Estimated by a model fitted to DFT

The nearest-neighbour configuration of Si occupying one Mo site and one F atom in place of a host S atom in 2H-MoS2 (space group P63/mmc) was studied in estimated HSE06, where its defect-pair binding energy for F_S(+1) + Si_Mo(-1) → F_S–Si_Mo(0) equals 1.19 eV.

O on S's site next to Sn on W's site in tungstenite (WS2) (space group P63/mmc) was studied in ML-HSE06, where its energy lowering upon pairing, O_S(0) + Sn_W(-1) → O_S–Sn_W(-1) equals 0.28 eV.

Within surrogate HSE06, a nearest-neighbor pair of nitrogen substituting for oxygen and carbon in place of one lanthanum atom in hexagonal La2O3 is found to have a binding energy of the 0 complex of 1.16 eV.

A complex of a Cd atom occupying an Y site and a Co interstitial in bixbyite Y2O3 was studied in ML-predicted HSE06, where its binding energy of the pair in charge state +1 equals 1.19 eV.

A complex of an extra, interstitial Co atom and a Mn interstitial in silicon was studied in estimated HSE06, where its binding energy (positive if they attract) (Co_i(+1) + Mn_i(0) → Co_i–Mn_i(+1)) equals 0.47 eV.

The B_Zn-I_O complex in wurtzite ZnO (space group P63mc) was studied in ML-HSE06, where its stabilization energy of the pair in B_Zn(+1) + I_O(+1) → B_Zn–I_O(+2) equals 0.16 eV.

The Y_Ga substitutional defect immediately neighbouring a single Be atom replacing Ga in β-Ga2O3 (space group C2/m) was studied in ML-HSE06, where its pair binding energy (Be_Ga(0) + Y_Ga(0) → Be_Ga–Y_Ga(0)) equals 0.31 eV.

Phosphorus on the gallium site beside a Mn_Ga substitution in wurtzite GaN was studied in surrogate HSE06, where its pair binding energy for a Fermi level at the conduction band's bottom equals 0.79 eV.

Within surrogate HSE06, a vacancy left by a missing Zn atom and a single Hf atom replacing Zn on neighbouring sites in crystalline InGaZnO4, with Ga and Zn ordered in rows is found to have an energy lowering upon pairing, Hf_Zn(+2) + v_Zn(-1) → Hf_Zn–v_Zn(+1) of 1.31 eV.

Within surrogate HSE, Pt on C's site next to vanadium (V, which isn't a vacancy) on Si's site in 4H-SiC (space group P63mc) is found to have an association energy (positive = bound) for neutral defects of 1.59 eV.

A N_i interstitial beside a P atom occupying an O site in polar orthorhombic HfO2 was studied in ML-predicted HSE06, where its binding energy (attraction positive) for P_O(+5) + N_i(+1) → P_O–N_i(+6) equals 1.28 eV.

Within ML-HSE06, Hf in place of one Ga atom next to a vacant Ga site in zinc-blende GaP is found to have a binding energy (positive if they attract) (Hf_Ga(+1) + v_Ga(-1) → Hf_Ga–v_Ga(0)) of 0.69 eV.

The nearest-neighbour configuration of Sr on the Hf sublattice and B at a site normally held by Zr in HfZrO4 (space group Pc) (an ordered alloy) was studied in ML-HSE06, where its energy released by the reaction B_Zr(0) + Sr_Hf(0) → B_Zr–Sr_Hf(0) equals 1.83 eV.

F occupying one C site adjacent to a single Si atom replacing C in C (space group Fd-3m) was studied in estimated HSE06, where its binding energy for E_F pinned at the valence band's top equals 1.68 eV.

The Ca_Be-V_Be pair in alpha-BeO was studied in ML-HSE06, where its binding energy (positive if they attract) (Fermi level at mid-gap) equals 0.75 eV.

The Al_Si-Sr_Hf pair in hafnon, HfSiO4 was studied in ML-predicted HSE06, where its binding energy when E_F lies at mid-gap equals -0.84 eV.

Within ML-predicted HSE06, Sc substituting for Al beside a Nb atom occupying an Al site in wurtzite AlN is found to have a binding energy at E_F = the valence band's top of 0.09 eV.

Within surrogate HSE06, a complex of magnesium at a silicon site and selenium replacing a nitrogen atom in beta-Si3N4 is found to have a binding energy of the -3 complex of -0.58 eV.

The Ge_Si-Fe_i complex in alpha-quartz SiO2 was studied in ML-HSE06, where its binding energy (positive if they attract) (Ge_Si(-1) + Fe_i(0) → Ge_Si–Fe_i(-1)) equals 0.69 eV.

Within ML-predicted HSE06, the nearest-neighbour configuration of substitutional S on the O site and substitutional Y on the Al site in θ-Al2O3 is found to have a binding energy evaluated at the valence band's top of 0.98 eV.

The nearest-neighbour pair of Fe on the Zn sublattice and Si occupying one Zn site in zinc-blende ZnTe was studied in ML-estimated HSE06, where its charge-conserving binding energy for Fe_Zn(0) + Si_Zn(-2) → Fe_Zn–Si_Zn(-2) equals 0.24 eV.

Within estimated HSE06, substitutional Si on the Ti site and a single Fe interstitial on neighbouring sites in anatase TiO2 is found to have a binding energy, neutral complex from neutral partners of 0.25 eV.

Be in place of one La atom beside an Al_La substitution in rhombohedral LaAlO3 (space group R-3c) was studied in surrogate HSE06, where its binding energy (positive if they attract) (Fermi level at the valence band's top) equals 0.62 eV.

Within ML-predicted HSE06, As replacing an O atom next to K at a Ge site in tetragonal GeO2 is found to have a complex binding energy for total charge +1 of 5.01 eV.